Surrogate-model predictions

film of CuBS2(101) on RbO(011) by ML-predicted r²SCAN+rVV10 → work of separation per unit area 0.7 J/m2
film of Cu3Au(111) on TiW(100) [bcc (100)] by ML-predicted r²SCAN+rVV10 → work of separation per unit area 3.5 J/m2
Re(0001) on Ga2O3(11−20) (corundum structure) by ML-predicted r²SCAN+rVV10 (remark: this method failed a lab check: a work of adhesion's change between two substrates) → interface separation energy 2 J/m2
film of ZrTe2(0001) on Ta(111) by ML-predicted r²SCAN+rVV10 → work of separation per unit area 1.8 J/m2
film of Be(0001) on RbSmS2(10-14) by ML-predicted r²SCAN+rVV10 (remark: this method failed a lab check: work of separation) → work of separation per unit area 0.9 J/m2
film of SiC2N4(110) on Ca3GeO(121) by ML-predicted r²SCAN+rVV10 → work of separation per unit area 1.3 J/m2
Be(0001)/Y2Si2O7(110) (thortveitite structure) interface by ML-predicted r²SCAN+rVV10 (remark: this method failed a lab check: a work of adhesion's change between two substrates) → interface separation energy 0.9 J/m2
film of PdAs2(111) on MgB2(10-11) by ML-predicted r²SCAN+rVV10 → work of separation per unit area 2.2 J/m2